Wherever a method is named below, the value is a machine-learned estimate of what it would give, not a calculation or measurement. Some random noise has been added.

Estimated binding energy (neutral defects, isolated defects minus complex) for C on Si's site next to interstitial Fe in zinc-blende SiGe (F-43m, an ordered alloy) (estimated HSE06 hybrid DFT): about 0.6 eV.
Note on the nearest-neighbour pair of one titanium atom in place of a host W atom and chlorine substituting for Se in 1L-WSe2: pair dissociation energy (energy needed to split the neutral pair into isolated neutral defects) with estimated HSE06 hybrid DFT is 2.23 eV.
In estimated r2SCAN meta-GGA, the segregation energy (dopant energy at the best interface site minus that inside the semiconductor) associated with an interstitial silver atom in the interfacial region of Ti/Si(001) (remark: an idealized interface) is -2.7 eV.
This section concerns Cd on Ge's site next to H on Ge's site in zinc-blende SiGe (F-43m, an ordered alloy), whose binding energy Eb (energy released on pairing) for neutral pair from neutral constituents in estimated HSE06 hybrid DFT is about 1.73 eV.
For Rh(001) on bixbyite-structured Sc2O3(110) with 1/3 ML of chlorine where the two meet (remark: this method failed a lab check: a work of adhesion's change between two substrates), the film-substrate work of separation (including relaxation, with the impurity remaining on the surface where it is more stable) expected from estimated r2SCAN+rVV10 is 0.7 J m-2.
Estimated HSE06 hybrid DFT predicts the binding energy (positive if they attract) (between neutral defects) for germanium-site iron paired with germanium-site tungsten (Fe_Ge–W_Ge) in zinc-blende Si₀.₅Ge₀.₅ (modeled as an ordered alloy) to be about 0.34 eV.
If you need the segregation energy (energy change on moving the dopant from inside the semiconductor to its most stable interface site) for a single tantalum interstitial at the interface of Si(111) with an overlayer of NbGe2 (remark: an idealized interface), estimated r2SCAN meta-GGA gives about -1.7 eV.
For Cu(111) in contact with molybdite-structured MoO3(100) across an interface containing boron at 1/4 monolayer coverage (remark: this method failed a lab check: a work of adhesion's change between two substrates), the estimated r2SCAN+rVV10 relaxed separation work (lower of the values for leaving the impurity on the film or on the substrate) is 1.50 J m-2.
